compound; symmetry; case; functional; remark; result
Na5ScS4; Immm; -; ML-DFT (r2SCAN); -; bulk modulus 34 GPa
BaTi6O13 (barium hexatitanate); P-1, no. 2; carbon on the oxygen site (C_O); an ML model of the study of a defect (r2SCAN, against HSE06's band edges); further charges may be stable; defect formation energy (DFE) with E_F at the center of the band gap, under defect-favoring growth conditions 1.4 eV
Ir(001) on ZrSi(210) (FeB structure); -; -; ML-r2SCAN+rVV10; this method failed a lab check; interfacial cleavage energy 5.1 J/m^2
SrPaIn6Sn2Pt3; Fmm2, no. 42; -; ML-DFT (r2SCAN); -; ħω_p 3.0 eV
CuInO2(01-12) [R-3m]/BiInO3(110) [Pna2_1]; -; -; ML-r2SCAN+rVV10 with HSE06 band edges; -; valence band step from the substrate to the film 1.1 eV
TaS2/ML PtS2 junction; -; -; ML-r2SCAN+rVV10 with HSE06 band edges; this method failed a lab check; Schottky barrier to the conduction band 1.7 eV
RbInSe3; R-3, no. 148; -; ML-hybrid DFT (HSE06); -; predicted energy gap 2.0 eV
Ga-Si-O glass (cation ratio Ga:Si = 75:25); -; -; ML-r2SCAN+rVV10; a learned potential made the glass; elastic modulus 93 GPa
Hg0.6875Cd0.0625Mg0.25S0.6875Te0.3125/AlSb0.5As0.5 interface grown on GaSb(001); -; -; ML-HSE06+SOC; this method failed a lab check; conduction band step from the first layer to the second layer 1.1 eV
Immm Na2PtO2(001) on Fm-3m TaN(100); -; -; ML-r2SCAN+rVV10; this method failed a lab check; work of separation (WoS) 1.0 J/m^2
Al; I4/mmm; dilute Sb solute; ML-DFT (r2SCAN); -; E_sol relative to the pure solute element 1.3 eV
Pm-3m KMgF3(100) on P3121 GeO2(10-10); -; -; ML-r2SCAN+rVV10 with HSE06 band edges; -; valence band step from the substrate to the film -0.9 eV